The numbers that follow are not calculations or measurements: all are machine-learned estimates of what the specified method would give. Some random noise has been added.

Next is an Ag substitutional on Zr paired with Mo at an interstitial site in zircon-type ZrSiO$_4$, where ML-estimated HSE06 puts the binding energy (positive if they attract) (between neutral defects) at 8.2 eV.
For the (C_{i}–Ru_{Ge}) defect complex in α-quartz GeO2 (P3121), ML-estimated HSE06 gives the association energy for neutral pair from neutral constituents (energy cost of separating the pair) as about 3.2 eV.
When the first-neighbour pair formed by substitutional hafnium on the Te site and the hafnium adatom in 1L MoTe$_2$ is treated with ML-estimated HSE06, the binding energy (cost of moving the two defects far apart, all species neutral) is 0.8 eV.
Density functional theory with ML-estimated HSE06 puts the binding energy (positive if they attract) (between neutral defects) for platinum in an interstitial position neighboring a substitutional chlorine impurity at the fluorine site in cubic CaF2 at 0.6 eV.
What does ML-estimated HSE06 give for the complex binding energy (> 0 is attractive) for neutral pair from neutral constituents of Sb on O's site next to interstitial Hf in theta-Al2O3 (C2/m)? 4.8 eV.
When Au on Ce's site next to Au on Ce's site in ceria (CeO2) (Fm-3m) is treated with ML-estimated HSE06, the association energy (neutral pair from neutral constituents, positive = bound) is about 0.1 eV.
The ML-estimated HSE06 prediction for the complex binding energy (energy cost of separating the pair) for neutral pair from neutral constituents of an Ag interstitial next to a Sc interstitial (Ag_i–Sc_i) in o-hafnium(IV) oxide (Pca2_1) is 1.0 eV.
